amorphous Zn76Fe17In7 oxide by ML-r2SCAN+rVV10 (remark: a learned potential made the glass) -> Young modulus 93 GPa
amorphous SiC (atomic ratio Si:C = 76:24, mass density 2.482 g cm⁻³) by ML-r2SCAN+rVV10 (remark: a learned potential made the glass) -> Young modulus 154 GPa
amorphous AlBaSiOx (Al:Ba:Si = 66:20:14) by ML-r2SCAN+rVV10 (remark: a learned potential made the glass) -> Young modulus 85 GPa
amorphous Co–Nb–Cu (85 at.% Co, 10 at.% Nb and 5 at.% Cu) by ML-r²SCAN (remark: a learned potential made the glass; the modulus is about 15% above a fully relaxed glass's) -> Young modulus 156 GPa
amorphous Al64Te36 oxide by ML-r2SCAN+rVV10 (remark: a learned potential made the glass) -> Young modulus 91 GPa
amorphous Mo72Sr12Nb16 by ML-r²SCAN (remark: a learned potential made the glass; the modulus is about 15% above a fully relaxed glass's) -> Young modulus 89 GPa
amorphous Fe–Co–P (67 at.% Fe, 11 at.% Co and 22 at.% P) by ML-r²SCAN (remark: a learned potential made the glass; the modulus is about 15% above a fully relaxed glass's) -> Young modulus 151 GPa
amorphous Ga31H61N8 at 2.503 g/cm³ by ML-r2SCAN+rVV10 (remark: a learned potential made the glass) -> Young modulus 165 GPa
amorphous Zr75Pb18Mg7 oxide by ML-r2SCAN+rVV10 (remark: a learned potential made the glass) -> Young modulus 105 GPa
amorphous In64Mg21Zn15 oxide by ML-r2SCAN+rVV10 (remark: a learned potential made the glass) -> Young modulus 110 GPa
amorphous Al69Mg25K6 oxide by ML-r2SCAN+rVV10 (remark: a learned potential made the glass) -> Young modulus 124 GPa
amorphous Te36Se64 by ML-r2SCAN+rVV10 (remark: a learned potential made the glass) -> Young modulus 15.3 GPa
amorphous Ti-Ta-O-N (cation ratio Ti:Ta = 65:35, N/(N+O) = 0.14) by ML-r2SCAN+rVV10 (remark: a learned potential made the glass) -> Young modulus 125 GPa
amorphous Nb–Si–Se (33 at.% Nb, 26 at.% Si and 41 at.% Se) by ML-r2SCAN+rVV10 (remark: a learned potential made the glass) -> Young modulus 63 GPa
amorphous zirconium potassium oxide (K/(Zr+K) = 0.16) by ML-r2SCAN+rVV10 (remark: a learned potential made the glass) -> Young modulus 112 GPa
amorphous Si:H (65 at.% H, mass density 2.145 g cm⁻³) by ML-r2SCAN+rVV10 (remark: a learned potential made the glass) -> Young modulus 81 GPa
amorphous Mg59Si26Ca15 oxynitride with 24% N by ML-r2SCAN+rVV10 (remark: a learned potential made the glass) -> Young modulus 117 GPa
amorphous TaTiAlOx (Ta:Ti:Al = 39:37:24) by ML-r2SCAN+rVV10 (remark: a learned potential made the glass) -> Young modulus 108 GPa
amorphous Ga–Sb (92 at.% Ga and 8 at.% Sb) by ML-r2SCAN+rVV10 (remark: a learned potential made the glass) -> Young modulus 63 GPa
amorphous SiZnOx (Si:Zn = 51:49) by ML-r2SCAN+rVV10 (remark: a learned potential made the glass) -> Young modulus 72 GPa
amorphous Ta-Hf-O-N (cation ratio Ta:Hf = 61:39, N/(N+O) = 0.18) by ML-r2SCAN+rVV10 (remark: a learned potential made the glass) -> Young modulus 131 GPa
amorphous La–Sb–Te–Se (44 at.% La, 13 at.% Sb, 13 at.% Te and 30 at.% Se) by ML-r2SCAN+rVV10 (remark: a learned potential made the glass) -> Young modulus 44.9 GPa
amorphous Al51Si49 oxynitride with 60% N by ML-r2SCAN+rVV10 (remark: a learned potential made the glass) -> Young modulus 198 GPa
amorphous Ta–W–Co (81 at.% Ta, 11 at.% W and 8 at.% Co) by ML-r²SCAN (remark: a learned potential made the glass; the modulus is about 15% above a fully relaxed glass's) -> Young modulus 147 GPa
amorphous InSnZnSiOx (In:Sn:Zn:Si = 32:31:23:14) by ML-r2SCAN+rVV10 (remark: a learned potential made the glass) -> Young modulus 105 GPa
amorphous In–Ge–Se (13 at.% In, 27 at.% Ge and 60 at.% Se) by ML-r2SCAN+rVV10 (remark: a learned potential made the glass) -> Young modulus 22.6 GPa
amorphous Si40Al36Ga24 oxide by ML-r2SCAN+rVV10 (remark: a learned potential made the glass) -> Young modulus 91 GPa
amorphous Y-Bi-O-N (cation ratio Y:Bi = 72:28, N/(N+O) = 0.15) by ML-r2SCAN+rVV10 (remark: a learned potential made the glass) -> Young modulus 84 GPa
amorphous Al-Hf-O-N (cation ratio Al:Hf = 60:40, N/(N+O) = 0.47) by ML-r2SCAN+rVV10 (remark: a learned potential made the glass) -> Young modulus 173 GPa
amorphous SiBiBOx (Si:Bi:B = 56:23:21) by ML-r2SCAN+rVV10 (remark: a learned potential made the glass) -> Young modulus 48.2 GPa
amorphous LaTiNbPbOx (La:Ti:Nb:Pb = 33:30:22:15) by ML-r2SCAN+rVV10 (remark: a learned potential made the glass) -> Young modulus 76 GPa
amorphous Si52W48 oxide by ML-r2SCAN+rVV10 (remark: a learned potential made the glass) -> Young modulus 43.7 GPa